Estimates from a network trained on simulations for materials that may not exist (not simulated directly):

Ti3Pt4Al in Cm | ML-DFT-r2SCAN | interband contribution to ε<sub>2</sub> at 3 eV 16.9
Nb<sub>8</sub>Zn<sub>5</sub>Mo<sub>7</sub>Rh<sub>6</sub> in R3m, no. 160 | ML-DFT-r2SCAN | interband contribution to ε<sub>2</sub> at 3 eV 25.3
Y<sub>3</sub>Bi<sub>2</sub>Se in Immm, no. 71 | ML-r2SCAN+rVV10 | interband contribution to ε<sub>2</sub> at 3 eV 10.7
MgAu3Y in P21/m | ML-DFT-r2SCAN | interband contribution to ε<sub>2</sub> at 3 eV 8.0
Bi<sub>2</sub>Sb<sub>2</sub>P<sub>2</sub>Pd<sub>7</sub>Rh<sub>7</sub> in Cmc2<sub>1</sub>, no. 36 | ML-DFT-r2SCAN | interband contribution to ε<sub>2</sub> at 3 eV 13.7
SrCa<sub>6</sub>Tb<sub>2</sub>MnB<sub>6</sub> in Cmcm, no. 63 | ML-DFT-r2SCAN | interband contribution to ε<sub>2</sub> at 3 eV 5.13
Y<sub>2</sub>Mn<sub>4</sub>Ga<sub>3</sub>Sn in P-4m2, no. 115 | ML-DFT-r2SCAN | interband contribution to ε<sub>2</sub> at 3 eV 12.9
Ba<sub>3</sub>MgIn<sub>6</sub>Ga<sub>6</sub>Co<sub>4</sub>Au<sub>12</sub> in P3, no. 143 | ML-DFT-r2SCAN | interband contribution to ε<sub>2</sub> at 3 eV 11.4